Machine-learning estimates, not calculations

Within ML-HSE06, zinc in place of one beryllium atom beside a phosphorus atom occupying a beryllium site in wurtzite BeO (P63mc) (remark: shallow levels aren't counted) is found to have a ε(-3/-5) − E_V of 9.22 eV. Within ML-predicted r2SCAN, the +2 state of Ni(i) in zinc-blende ZnSe is found to have a migration barrier of 0.51 eV.